Machine-learning estimates, not calculations

Within ML-estimated r²SCAN+rVV10, the γ-Sr2GeSe4 (010)/TiO2 (101) (I41/amd) interface is found to have a separation work of 0.65 J m-2.